Pb2MnO4 (space group P42/mbc); ML-r2SCAN, quasi-harmonic to first order; mean linear thermal expansion coefficient at 300 K from r2SCAN: 7.7 ppm/°C
interface of Al0.3125Ga0.6875As0.3125P0.6875 with AlGaAs (Al content 12.5%) on a (001) GaAs substrate; ML-HSE06 + SOC (remark: this method failed a lab check); valence band offset (Al0.3125Ga0.6875As0.3125P0.6875 relative to Al0.125Ga0.875As): -0.30 eV
perovskite YCrO3; ML-r2SCAN+U; predicted bandgap energy: 3.00 eV
Mg3V2GaCu3Pd2 (space group P1); ML-r2SCAN meta-GGA; room-temperature resistivity: 60 μΩ cm
Tl2YInCl6 (space group P-1); ML-r2SCAN+rVV10; r2SCAN-BTE orientationally averaged lattice thermal conductivity at 300 K in the isotopically pure limit: 0.33 W/m·K
MoSi2P4(131) surface (space group C2); an ML model of the study of adsorption in HSE06 (starting from r2SCAN's structures); HSE06-calculated hydrogen adsorption energy ΔE_H: -0.70 eV
Co(0001) in contact with scheelite-type CaWO4(001); ML-r2SCAN+rVV10 with HSE06 band edges; n-type Schottky barrier height: 1.36 eV
amorphous 78.8SiO2–9.1Sc2O3–7.3La2O3–4.8Y2O3 (mol%); an ML model of a learned potential; ρ_mass: 3.20 g/cm³
interface of SiGe (Ge content 71.875%) with SiGe (Ge content 6.25%) on a (001) Si0.75Ge0.25 substrate; ML-HSE06 + SOC (remark: this method failed a lab check); valence band offset (Si0.28125Ge0.71875 relative to Si0.9375Ge0.0625): 0.60 eV
Y6TeO12 (space group R-3), point defect F_O; ML-r2SCAN with HSE06 band edges (remark: further charges may be stable); transition level ε(+/0) measured from the VBM: 3.56 eV
ZnAsF5 (space group P-1); ML-r2SCAN meta-GGA (remark: without LO-TO splitting); top zone-centre optical mode: 620 cm⁻¹
HfZr2N (space group Immm); ML-r2SCAN meta-GGA; predicted bandgap energy: 0.00 eV